The following values are all machine-learning estimates of the named functional's results, rather than calculations or measurements. Some random noise has been added.

The table lists the surrogate HSE06 neutral complex binding energy for Sb on the Si sublattice next to a single Nb atom replacing Ge in SiGe as 1.08 eV.
Evaluating the dopant segregation energy (best interface site relative to the semiconductor interior, negative if the interface is preferred) for Ge on the Si sublattice at the interface that Si(111) forms with ScIr (relaxed from COD 1537629) (remark: an idealized interface) with surrogate r2SCAN gives -0.37 eV.
What does surrogate r2SCAN give for the interfacial segregation energy of the Al-on-Si substitution at an interface site in the HfGe (FeB type)/Si(111) stack (remark: an idealized interface)? about -1.30 eV.
Evaluating the solute segregation energy (energy with the dopant at its preferred interface site less that with it in the semiconductor) for Zn occupying one Si site at the Si(001) face beneath a layer of Ta2Ni (remark: an idealized interface) with surrogate r2SCAN gives -1.83 eV.
System: Tl(0001) deposited over 9.6 atoms of F per square nanometre on HfO2(210) (polar orthorhombic hafnia structure) (remark: this method failed a lab check: a work of adhesion's change between two substrates); functional: surrogate r2SCAN+rVV10; film-substrate work of separation (including relaxation, with the impurity remaining on the surface where it is more stable): 1.6 J/m².
